These calculated values have been blurred a little, so none is exact.

The entry for Ge hopping between interstitial positions in monoclinic ZrO2 (charge state 0) records the approximate r²SCAN upper-bound estimate of the three-dimensional migration energy barrier as about 2.49 eV.
The entry for F hopping between interstitial positions in rhombohedral AlLaO3 (charge state +1) (remark: r2SCAN's barrier changed by +0.34 eV from the smaller supercell to the larger, so it may not be converged in the cell's size; At the highest saddle the closed shell isn't the lowest electronic state) records the approximate r²SCAN upper-bound estimate of the three-dimensional migration energy barrier as about 2.8 eV.
If you need the upper-bound migration barrier for 2D percolation within the (0 0 1) plane for vacancy-mediated P diffusion on the Si sublattice in C54 TiSi2, approximate r²SCAN gives 0.76 eV.
For the upper-bound estimate of the three-dimensional migration energy barrier of Ta hopping between interstitial positions in ordered ferroelectric ZrHfO4 (charge state +5) (remark: The r2SCAN search in the smaller supercell gave a path whose top lies 0.3 eV above this path's highest saddle in that same cell; r2SCAN's barrier changed by -0.65 eV from the smaller supercell to the larger, so it may not be converged in the cell's size), approximate r²SCAN yields 3.4 eV.
The upper-bound estimate of the three-dimensional migration energy barrier that approximate r²SCAN assigns to Mn hopping between interstitial positions in rutile SnO2 (charge state +2, unpaired electrons: 5) is 1.44 eV.
The approximate r²SCAN data give the upper-bound estimate of the three-dimensional migration energy barrier for B hopping between interstitial positions in gallium nitride (GaN) (charge state +3) as 2.3 eV.
The predicted upper-bound estimate of the three-dimensional migration energy barrier for Ca migration by the interstitial mechanism in InGaAs2 (P-4m2, ordered zinc-blende, charge +2), using approximate r²SCAN, is about 1.64 eV.
Question: For S migration by the interstitial mechanism in Ga2O3 (C2/m, β-phase, charge +2), what is the upper-bound estimate of the three-dimensional migration energy barrier in approximate r²SCAN? Answer: about 2.05 eV.
The short answer is that the approximate r²SCAN upper-bound estimate of the three-dimensional migration energy barrier for P hopping between interstitial positions in ordered crystalline ZnGaInO4 (charge state +5) (remark: In r2SCAN a form with the displaced host atom further from the guest, or the host further rearranged, lies up to 0.3 eV below the lowest compact form) is 4.82 eV.
Using approximate r²SCAN, we find that the upper-bound estimate of the three-dimensional migration energy barrier for vacancy-mediated Ni diffusion on the Ta sublattice in WC-type TaN is 3.82 eV.
This section concerns Br hopping between interstitial positions in β-Ga2O3 (charge state +1), whose upper-bound estimate of the three-dimensional migration energy barrier in approximate r²SCAN is 2.33 eV.
Estimated upper-bound estimate of the three-dimensional migration energy barrier for He hopping between interstitial positions in ordered ferroelectric ZrHfO4 (charge state 0) (approximate r²SCAN): 2.20 eV.
Approximate r²SCAN upper-bound migration barrier for 2D percolation within the (0 1 0) plane for Br hopping between interstitial positions in polar orthorhombic HfO2 (charge state +1): 1.38 eV.
Within approximate r²SCAN, the upper-bound estimate of the three-dimensional migration energy barrier for Br hopping between interstitial positions in orthorhombic YF3 (charge state -1) comes to about 1.1 eV.
The value we adopt for the approximate r²SCAN upper-bound migration barrier for 2D percolation within the (0 1 0) plane of Si hopping between interstitial positions in ordered ferroelectric ZrHfO4 (charge state +4) is about 2.2 eV.
